{"compound": "Ce5PaSe4S3", "space_group": "R3c, #161", "method": "ML-r²SCAN+D4", "formation energy per atom [eV per atom]": -2.1}
{"compound": "ordered Ga0.75Al0.25", "space_group": "Cm, #8", "method": "ML-r²SCAN", "formation energy per atom [eV per atom]": 0.1}
{"compound": "Sr2YIn2Sb3Rh4", "space_group": "P4/mmm, #123", "method": "ML-r²SCAN", "formation energy per atom [eV per atom]": -0.8}
{"compound": "AuAl5Si4", "space_group": "Pmma, #51", "method": "ML-r²SCAN", "formation energy per atom [eV per atom]": 0.0}
{"compound": "Cu4Mn3FeIn8O20", "space_group": "P-6m2, #187", "method": "ML-r²SCAN+U", "formation energy per atom [eV per atom]": -1.7}
{"compound": "Fr3VOF5", "space_group": "Cmc21", "method": "ML-r²SCAN+U", "formation energy per atom [eV per atom]": -3.0}
{"compound": "Y3Sn2Se7", "space_group": "C2/m", "method": "ML-r²SCAN+rVV10", "formation energy per atom [eV per atom]": -1.5}
{"compound": "MgScCuPt", "space_group": "I4/mmm, #139", "method": "ML-r²SCAN", "formation energy per atom [eV per atom]": -0.7}
{"compound": "Ni8Sb3Pd8", "space_group": "P6/mmm, #191", "method": "ML-LDA", "formation energy per atom [eV per atom]": -0.2}
{"compound": "AgMgGe22O46", "space_group": "P2/m, #10", "method": "ML-r²SCAN", "formation energy per atom [eV per atom]": -1.8}
{"compound": "Zr3Al3C5", "space_group": "Pm, #6", "method": "ML-r²SCAN", "formation energy per atom [eV per atom]": -0.6}
{"compound": "Ti2V4C3S3", "space_group": "C2/c, #15", "method": "ML-r²SCAN", "formation energy per atom [eV per atom]": -1.0}